## SbSeCl (space group Pnma)
ML-r²SCAN+SOC results
valence-band spin-splitting constant: 0.0000 eV Å

## K3TlLa2O6 (space group C2/m)
ML-r²SCAN+SOC results
valence-band spin-splitting constant: 0.0000 eV Å

## tetragonal Ba2SnSe2S2 (space group I4/mmm)
ML-r²SCAN+SOC results
valence-band spin-splitting constant: 0.0000 eV Å

## monoclinic SrYAlSe4 (space group P2_1/m)
ML-r²SCAN+SOC results
valence-band spin-splitting constant: 0.0000 eV Å

## rhombohedral Li2IBr (space group R-3m)
ML-r²SCAN+SOC results
valence-band spin-splitting constant: 0.0000 eV Å

## triclinic BaAg2TiTeSe3 (space group P1)
ML-r²SCAN+SOC results
valence-band spin-splitting constant: 0.1827 eV Å

## monoclinic C15H11F2N3Zn (space group C2/c)
ML-r²SCAN+SOC results
valence-band spin-splitting constant: 0.0000 eV Å

## monoclinic Cs2Ag2ThTe4 (space group C2/m)
ML-r²SCAN+SOC results
valence-band spin-splitting constant: 0.0000 eV Å

## trigonal GaSiAsGe (space group P3m1)
ML-r²SCAN+SOC results
valence-band spin-splitting constant: 0.0965 eV Å

## orthorhombic KRb2Li3Th3Se9 (space group Cmcm)
ML-r²SCAN+SOC results
valence-band spin-splitting constant: 0.0000 eV Å

## CaPdZrO5 (space group C2/c)
ML-r²SCAN+SOC results
valence-band spin-splitting constant: 0.0000 eV Å

## P14H10ClO3S (space group P-1)
ML-r²SCAN+SOC results
valence-band spin-splitting constant: 0.0000 eV Å

## rhombohedral Cs4Rb2Au3Br3 (space group R-3m)
ML-r²SCAN+SOC results
valence-band spin-splitting constant: 0.0000 eV Å

## orthorhombic KCd2Cl5 (space group Cmcm)
ML-r²SCAN+SOC results
valence-band spin-splitting constant: 0.0000 eV Å

## Cs3Rb3CaBr8 (space group R-3m)
ML-r²SCAN+SOC results
valence-band spin-splitting constant: 0.0000 eV Å

## tetragonal ZnIn2Po4 (space group I-4)
ML-r²SCAN+SOC results
valence-band spin-splitting constant: 0.4056 eV Å

## orthorhombic Ca3Ta3BiI9Br6 (space group Cmmm)
ML-r²SCAN+SOC results
valence-band spin-splitting constant: 0.0000 eV Å

## monoclinic AuAmSiO5 (space group C2/c)
ML-r²SCAN+SOC results
valence-band spin-splitting constant: 0.0000 eV Å

## Cu2ZrSeS2 (space group C2/m)
ML-r²SCAN+SOC results
valence-band spin-splitting constant: 0.0000 eV Å

## NpTl3AgF10 (space group P4/mmm)
ML-r²SCAN+SOC results
valence-band spin-splitting constant: 0.0000 eV Å

## monoclinic Sr2(O2)F2 (space group C2/m)
ML-r²SCAN+SOC results
valence-band spin-splitting constant: 0.0000 eV Å

## rhombohedral Ac2NpBi2O9 (space group R3)
ML-r²SCAN+SOC results
valence-band spin-splitting constant: 0.1837 eV Å

## triclinic K2PS5 (space group P-1)
ML-r²SCAN+SOC results
valence-band spin-splitting constant: 0.0000 eV Å

## Fr6PbCl8 (space group P-1)
ML-r²SCAN+SOC results
valence-band spin-splitting constant: 0.0000 eV Å